Estimated by a model fitted to DFT

formula, method, remark, work of separation [J/m^2]
Mg (0001) (P63/mmc) grown on AlSb (111)B (F-43m), ML-r2SCAN+rVV10, this method failed a lab check: work of separation, 0.89
P63/mmc Ta2GaC(0001) on Pnma Sr2Si(100), ML-r2SCAN+rVV10, this method failed a lab check: work of separation, 1.43
Ar (111) (Fm-3m) grown on WS2 (0001) (P63/mmc), ML-r2SCAN+rVV10, -, 0.12
Ni5Ge3 (100) (C2) grown on PtIn2 (110) (Fm-3m), ML-r2SCAN+rVV10, -, 2.49
ZrSi2 (021) (Cmcm) grown on Os (0001) (P63/mmc), ML-r2SCAN+rVV10, -, 4.47
Im-3m Na(100) on Ibam SiSe2(010), ML-r2SCAN+rVV10, this method failed a lab check: work of separation, 1.3
P6/mmm TaB2(10-11) on Pm-3m PrCd(110), ML-r2SCAN+rVV10, -, 2.48
Pt (100) (Fm-3m) grown on HfSi2 (010) (Cmcm), ML-r2SCAN+rVV10, -, 5.32